InxGa1−xP (x = 0.8125)–ZnxMg1−xSe (x = 0.9375) heterointerface (substrate: InP(001)) by ML-HSE06+SOC (remark: this method failed a lab check) -> barrier height for electrons going from In0.8125Ga0.1875P to Zn0.9375Mg0.0625Se 0.3 eV
Sn–AlAs1−xPx (x = 0.125) heterointerface (substrate: Si(110)) by ML-HSE06+SOC (remark: this method failed a lab check) -> barrier height for electrons going from Sn to AlAs0.875P0.125 0.2 eV
AlAs1−xSbx (x = 0.25)–GaP1−xSbx (x = 0.3125) heterointerface (substrate: Si(001)) by ML-HSE06+SOC (remark: this method failed a lab check) -> barrier height for electrons going from AlAs0.75Sb0.25 to GaP0.6875Sb0.3125 0.4 eV
In0.25Al0.375Ga0.375As–In0.375Al0.5625Ga0.0625As heterointerface (substrate: GaSb(001)) by ML-HSE06+SOC (remark: this method failed a lab check) -> barrier height for electrons going from In0.25Al0.375Ga0.375As to In0.375Al0.5625Ga0.0625As 0.2 eV